This document contains no calculations or measurements, only machine-learned estimates of what each named method would give. Some random noise has been added.

The predicted dopant segregation energy (best interface site relative to the semiconductor interior, negative if the interface is preferred) for the TaNi2/Si(111) interface with the tin-on-Si substitution (remark: an idealized interface), using ML-DFT (r2SCAN), is -0.4 eV.
The short answer is that the ML-r2SCAN+rVV10 relaxed separation work (lower of the values for leaving the impurity on the film or on the substrate) for the Al(111)/LiF(001) interface with 13.8 atoms of fluorine per square nanometre (remark: this method failed a lab check: a work of adhesion's change between two substrates) is about 0.5 J/m^2.
What does ML-hybrid DFT (HSE06) give for the interstitial detachment energy (cost of moving the added interstitial far from the cluster, all species neutral) of a cluster of four Ga substituted next to a vacancy in α-Ge with an interstitial ruthenium atom attached? 2.8 eV.
Within the ML-hybrid DFT (HSE06) approximation, the binding energy (positive if they attract) (between neutral defects) for interstitial Cr next to interstitial W in h-BN (P63/mmc) takes the value 1.5 eV.
